Estimates for ideal, clean interfaces

Formula  Method  Remark  Interfacial work of separation [J m-2]
Pm-3m TmAu(100)/I4_1/amd WB(001) stack  ML-estimated r²SCAN+rVV10  -  3.56
Pm-3m LiTl(111)/Fm-3m Pt(100) stack  ML-estimated r²SCAN+rVV10  -  3.55
Pm-3m HoHg(100)/P6/mmm ThNi2(0001) stack  ML-estimated r²SCAN+rVV10  -  3.71
Pnma Co2Si(101)/Fm-3m SrF2(111) stack  ML-estimated r²SCAN+rVV10  this method failed a lab check: work of separation  0.74
Pnma Pt3Ge2(101)/Cmcm La3TaO7(110) stack  ML-estimated r²SCAN+rVV10  this method failed a lab check: work of separation  1.25
P4/nmm NaMgAs(001)/P-3m1 SnS2(0001) stack  ML-estimated r²SCAN+rVV10  -  0.49
P6_3mc CdSe(0001)A/F-43m InP(111)B stack  ML-estimated r²SCAN+rVV10  -  1.93
P6/mmm YSi2(10-11)/P-6m2 MoP(0001) stack  ML-estimated r²SCAN+rVV10  -  4
F-43m BeSe(110)/Fdd2 Ag2O3(010) stack  ML-estimated r²SCAN+rVV10  -  3.23
Cmcm MgTi2O5(001)/Pmc2_1 AlGaN2(100) [wurtzite (11-20)] stack  ML-estimated r²SCAN+rVV10  -  1.53
I4/mmm ZrAl3(001) on Pnma FeB(210)  ML-estimated r²SCAN+rVV10  -  3.42
Fm-3m Au(111)/P-3m1 CaMg2As2(10-11) stack  ML-estimated r²SCAN+rVV10  this method failed a lab check: work of separation  1.22
Cmcm LaRh(001) on Pnma LaGaO3(110)  ML-estimated r²SCAN+rVV10  this method failed a lab check: work of separation  2.03
Fm-3m Ir(110)/P6_3/mmc Ti(0001) stack  ML-estimated r²SCAN+rVV10  -  6.8
I41/amd YSi2(103) on Fd-3m Ge(110)  ML-estimated r²SCAN+rVV10  this method failed a lab check: work of separation  1.54
RhSi(110) (FeSi type)–TiN(001) interface  ML-estimated r²SCAN+rVV10  this method has passed no lab check, and failed one on pairs that react  1.72